Machine-learning estimates, not calculations

## Pmn21 AgCu2PS4(010) on Fm-3m NaF(100)
surrogate r2SCAN+rVV10 results
ideal work of separation: 0.3 J/m^2

## fcc Au(110)/rhombohedral Sb(01-15)
surrogate r2SCAN+rVV10 results
ideal work of separation: 1.3 J/m^2

## cubic RuS2(100)/orthorhombic Bi2TeO6(010)
surrogate r2SCAN+rVV10 results
ideal work of separation: 1.6 J/m^2

## hexagonal Co(10-10)/tetragonal MnIr(110)
surrogate r2SCAN+rVV10 results
ideal work of separation: 4.6 J/m^2